crystal  symmetry  case  theory  ΔEf [eV]
cubic HoPt4In  F-43m, No. 216  neutral Pt vacancy, platinum chemical potential at its upper limit  ML-DFT-r2SCAN  1.33
monoclinic Ru3As2  P21/c, No. 14  neutral As vacancy, arsenic chemical potential at its upper limit  ML-DFT-r2SCAN  3.22
Eu2Co2O2SeS  P3m1  neutral O vacancy, O-rich  ML-DFT-r2SCAN  5.03
Mo6C5  C2/m  neutral Mo vacancy, Mo-rich  ML-DFT-r2SCAN  1.87
monoclinic ZrNb4C4  C2/m, No. 12  neutral C vacancy, carbon chemical potential at its upper limit  ML-DFT-r2SCAN  1.75
monoclinic Bi2SeS2  C2/m, No. 12  neutral Bi vacancy, bismuth chemical potential at its upper limit  ML-DFT-r2SCAN  2.78
cubic MnCu3Ti4O12  Im-3, No. 204  neutral O vacancy, oxygen chemical potential at its upper limit  ML-DFT-r2SCAN  3.66
orthorhombic Ti5Ga4Ni3B  Pnma, No. 62  neutral Ti vacancy, titanium chemical potential at its upper limit  ML-DFT-r2SCAN  2.75
cubic TiTa3C4  Pm-3m, No. 221  neutral Ti vacancy, titanium chemical potential at its upper limit  ML-DFT-r2SCAN  5.08
Li5Si2B12  P-1  neutral Li vacancy, Li-rich  ML-DFT-r2SCAN  1.73
tetragonal La3YSe6  I-4m2, No. 119  neutral Y vacancy, yttrium chemical potential at its upper limit  ML-r2SCAN+rVV10  7.78
Zn5Te4S  I-4  neutral S vacancy, S-rich  ML-r2SCAN+rVV10  3.85
rhombohedral Li12Ge2Se5  R-3m, No. 166  neutral Se vacancy, selenium chemical potential at its upper limit  ML-DFT-r2SCAN  4.87
In4Re2SiTe11Au2  C2/c  neutral In vacancy, In-rich  ML-r2SCAN+rVV10  1.75
tetragonal Ga3MgPd2  P4/mmm, No. 123  neutral Mg vacancy, magnesium chemical potential at its upper limit  ML-DFT-r2SCAN  0.63
tetragonal LaMnCoGe2  I-4m2, No. 119  neutral La vacancy, lanthanum chemical potential at its upper limit  ML-DFT-r2SCAN  4.43
TaRhCu2  P4/mmm  neutral Ta vacancy, Ta-rich  ML-DFT-r2SCAN  1.64
Sr3AlN3  P21/c  neutral N vacancy, N-rich  ML-DFT-r2SCAN  3.37
BaSn2Ge4  Fddd  neutral Ba vacancy, Ba-rich  ML-DFT-r2SCAN  3.37
orthorhombic Th4Mg5Ag6  Cmc21, No. 36  neutral Mg vacancy, magnesium chemical potential at its upper limit  ML-DFT-r2SCAN  1.31
tetragonal Mg3CrN4  I-42m, No. 121  neutral N vacancy, nitrogen chemical potential at its upper limit  ML-DFT-r2SCAN  2.68
trigonal Y2O2S  P-3m1, No. 164  neutral Y vacancy, yttrium chemical potential at its upper limit  ML-DFT-r2SCAN  12.29
C14H17N3S  P-1  neutral N vacancy, N-rich  ML-DFT-r2SCAN  1.21
cubic SmTh3N4  Pm-3m, No. 221  neutral N vacancy, nitrogen chemical potential at its upper limit  ML-DFT-r2SCAN  4.24
orthorhombic Ru3C2N  Immm, No. 71  neutral C vacancy, carbon chemical potential at its upper limit  ML-DFT-r2SCAN  0.31
rhombohedral CdAl4P4S  R3m, No. 160  neutral Cd vacancy, cadmium chemical potential at its upper limit  ML-DFT-r2SCAN  3.21
orthorhombic ordered Tm2Si1.5Ge0.5O7  Pbcm, No. 57  neutral O vacancy, oxygen chemical potential at its upper limit  ML-DFT-HSE06  4.61
cubic MgPd3Se4  Pm-3n, No. 223  neutral Se vacancy, selenium chemical potential at its upper limit  ML-DFT-r2SCAN  2.51
orthorhombic CaYPt2  Amm2, No. 38  neutral Pt vacancy, platinum chemical potential at its upper limit  ML-DFT-r2SCAN  1.76
tetragonal Ba3PbCl8  I4/mmm, No. 139  neutral Cl vacancy, chlorine chemical potential at its upper limit  ML-r2SCAN+rVV10  4.31
Ag2PaI6  P42/mnm  neutral I vacancy, I-rich  ML-r2SCAN+rVV10  2.37
monoclinic NaNiO2  C2/c, No. 15  neutral O vacancy, oxygen chemical potential at its upper limit  ML-DFT-r2SCAN  2.42